formula  space group  case  theory  remark  result
trigonal Ba$_{24}$NiZr$_5$O$_{36}$ (barium nickel zirconium oxide)  P-3  -  ML-r²SCAN  -  compression modulus 84 GPa
melt-quenched amorphous Mg$_{68}$Fe$_{32}$  -  -  ML-r²SCAN  a learned potential made the glass  mass density (ρ) 3.09 g/cc
tetragonal Zn$_2$GaFeBiAu$_9$  P4/mmm  -  ML-r²SCAN  -  compression modulus 118 GPa
glassy Co$_{80}$Hf$_{16}$N$_4$  -  -  ML-r²SCAN  a learned potential made the glass; the modulus is about 15% above a fully relaxed glass's  Young modulus 148 GPa
trigonal LiIn$_2$N$_2$H$_{11}$  P3m1  -  ML-r2SCAN and r2SCAN+rVV10  -  static dielectric constant κ 7.8
Bi4Sb2Se3  P-3m1  F on Se's site  ML-HSE06  further charges may be stable  acceptor level (-/0) above E$_v$ 0.49 eV
trigonal YS$_2$ (yttrium sulfide)  P-3m1  -  ML-r2SCAN+rVV10  -  predicted electronic band gap 0.52 eV
glassy Si$_{0.69}$Ta$_{0.31}$O$_{1.29}$N$_{0.58}$  -  -  ML-HSE06  a learned potential made the glass  predicted gap with tail states 3.33 eV
glassy P$_{31}$Se$_{26}$Ge$_{22}$Te$_{21}$  -  -  ML-r2SCAN with HSE06's shift  a learned potential made the glass; this method failed a lab check  predicted Tauc gap 0.85 eV
glassy Si$_{0.45}$Mg$_{0.38}$La$_{0.17}$O$_{1.32}$N$_{0.15}$  -  -  an ML model of a learned potential  -  mass density (ρ) 3.54 g/cc
monoclinic LiGaZrSn$_2$Ta$_2$O$_{13}$  P2$_1$  $\mathrm{Cl_{i}}$  an ML model of the study of a defect (r2SCAN, against HSE06's band edges)  further charges may be stable  defect formation energy (DFE) with E$_F$ at the center of the band gap, under defect-favoring growth conditions 5.34 eV
hexagonal Mg$_6$Ir$_2$O$_9$ (magnesium iridium oxide)  P-62c  -  ML-r²SCAN  -  predicted electronic band gap 2.22 eV